Values estimated by a neural network

We ran ML-r2SCAN+rVV10 on melt-quenched amorphous Si₀.₆₂Al₀.₂₁Na₀.₁₇OxNy (N/(N+O) = 0.45) (remark: a learned potential made the glass) and found that its elastic modulus (E) is 132 GPa.

When melt-quenched amorphous W₀.₅₇Al₀.₁₆Zn₀.₁₆Y₀.₁₁O₂.₂₇₅ is calculated with ML-r2SCAN+rVV10 (remark: a learned potential made the glass), the elastic modulus (E) is 50.0 GPa.

When melt-quenched amorphous Si–C (75 at.% Si and 25 at.% C, 2.203 g/cm3) is calculated with ML-r2SCAN+rVV10 (remark: a learned potential made the glass), the elastic modulus (E) is 121 GPa.

When amorphous Sr63Zr37 oxide is calculated with ML-r2SCAN+rVV10 (remark: a learned potential made the glass), the elastic modulus (E) is 71 GPa.

When melt-quenched amorphous Ta₀.₃₇Hf₀.₃₄Sr₀.₂₉O₁.₈₉₅ is calculated with ML-r2SCAN+rVV10 (remark: a learned potential made the glass), the elastic modulus (E) is 90 GPa.

We ran ML-r2SCAN+rVV10 on amorphous Sr57P28W15 oxide (remark: a learned potential made the glass) and found that its elastic modulus (E) is 47.2 GPa.

When amorphous Sr73P27 oxynitride with 36% N is calculated with ML-r2SCAN+rVV10 (remark: a learned potential made the glass), the elastic modulus (E) is 60 GPa.

When melt-quenched amorphous Sn₀.₆₆Al₀.₂₄W₀.₁O₁.₉₈ is calculated with ML-r2SCAN+rVV10 (remark: a learned potential made the glass), the elastic modulus (E) is 127 GPa.

When melt-quenched amorphous Zr₀.₆₅Si₀.₁₉Ti₀.₁₆O₂ is calculated with ML-r2SCAN+rVV10 (remark: a learned potential made the glass), the elastic modulus (E) is 120 GPa.

When melt-quenched amorphous Zn₀.₇₁Si₀.₁₅In₀.₁₄O₁.₂₂ is calculated with ML-r2SCAN+rVV10 (remark: a learned potential made the glass), the elastic modulus (E) is 91 GPa.

We ran ML-r2SCAN+rVV10 on melt-quenched amorphous N₂₈Ti₇₂ (2.359 g/cm3) (remark: a learned potential made the glass) and found that its elastic modulus (E) is 181 GPa.

When melt-quenched amorphous Hf₀.₆₆Zr₀.₁₈La₀.₁₆OxNy (N/(N+O) = 0.43) is calculated with ML-r2SCAN+rVV10 (remark: a learned potential made the glass), the elastic modulus (E) is 139 GPa.

We ran ML-DFT-r2SCAN on a-B₂₄Fe₆₇Mg₉ (remark: a learned potential made the glass; the modulus is about 15% above a fully relaxed glass's) and found that its elastic modulus (E) is 159 GPa.

We ran ML-DFT-r2SCAN on amorphous Fe73W20P5Zr2 (remark: a learned potential made the glass; the modulus is about 15% above a fully relaxed glass's) and found that its elastic modulus (E) is 160 GPa.

When melt-quenched amorphous Ge₆₅S₁₅Sb₈Te₁₂ is calculated with ML-r2SCAN+rVV10 (remark: a learned potential made the glass), the elastic modulus (E) is 50.6 GPa.

We ran ML-r2SCAN+rVV10 on amorphous Ge32Si6Se62 (remark: a learned potential made the glass) and found that its elastic modulus (E) is 19.0 GPa.

We ran ML-r2SCAN+rVV10 on melt-quenched amorphous C₅₈La₁₈N₁₄O₁₀ (2.592 g/cm3) (remark: a learned potential made the glass) and found that its elastic modulus (E) is 174 GPa.

We ran ML-r2SCAN+rVV10 on amorphous Bi89P11 oxide (remark: a learned potential made the glass) and found that its elastic modulus (E) is 42.5 GPa.

We ran ML-r2SCAN+rVV10 on melt-quenched amorphous Al₀.₅₉Si₀.₁₆La₀.₁₅Y₀.₁O₁.₅₈ (remark: a learned potential made the glass) and found that its elastic modulus (E) is 109 GPa.

We ran ML-r2SCAN+rVV10 on melt-quenched amorphous Zr₀.₄₄Hf₀.₂₇Si₀.₂₅Ti₀.₀₄O₂ (remark: a learned potential made the glass) and found that its elastic modulus (E) is 115 GPa.

When amorphous Hf38Ta31La31 oxide is calculated with ML-r2SCAN+rVV10 (remark: a learned potential made the glass), the elastic modulus (E) is 105 GPa.

We ran ML-r2SCAN+rVV10 on amorphous Ge66Fe34 oxide (remark: a learned potential made the glass) and found that its elastic modulus (E) is 54 GPa.

When melt-quenched amorphous P₀.₄₆Si₀.₄₄B₀.₁O₂.₁₈ is calculated with ML-r2SCAN+rVV10 (remark: a learned potential made the glass), the elastic modulus (E) is 55 GPa.

When melt-quenched amorphous Ga₁₃Ge₂₂Se₂₄Te₄₁ is calculated with ML-r2SCAN+rVV10 (remark: a learned potential made the glass), the elastic modulus (E) is 23.8 GPa.

When melt-quenched amorphous Al₃₈Se₂₄Te₃₈ is calculated with ML-r2SCAN+rVV10 (remark: a learned potential made the glass), the elastic modulus (E) is 30.1 GPa.

We ran ML-r2SCAN+rVV10 on melt-quenched amorphous Sn₀.₆₇La₀.₂₂Hf₀.₀₈Ga₀.₀₃O₁.₈₇₅ (remark: a learned potential made the glass) and found that its elastic modulus (E) is 113 GPa.

When melt-quenched amorphous Si₀.₈₈Sr₀.₁₂O₁.₈₈ is calculated with ML-r2SCAN+rVV10 (remark: a learned potential made the glass), the elastic modulus (E) is 64 GPa.

We ran ML-r2SCAN+rVV10 on amorphous Si59Zn30Sr11 oxide (remark: a learned potential made the glass) and found that its elastic modulus (E) is 66 GPa.

We ran ML-DFT-r2SCAN on a-B₃₅Co₅₀Y₁₅ (remark: a learned potential made the glass; the modulus is about 15% above a fully relaxed glass's) and found that its elastic modulus (E) is 151 GPa.

When melt-quenched amorphous Sn₀.₄₈Zr₀.₂In₀.₁₉Al₀.₁₃O₁.₈₄ is calculated with ML-r2SCAN+rVV10 (remark: a learned potential made the glass), the elastic modulus (E) is 129 GPa.

When amorphous Ga25Ge6Te48Se21 is calculated with ML-r2SCAN+rVV10 (remark: a learned potential made the glass), the elastic modulus (E) is 24.6 GPa.

We ran ML-r2SCAN+rVV10 on amorphous W47Sn32Zn21 oxide (remark: a learned potential made the glass) and found that its elastic modulus (E) is 63 GPa.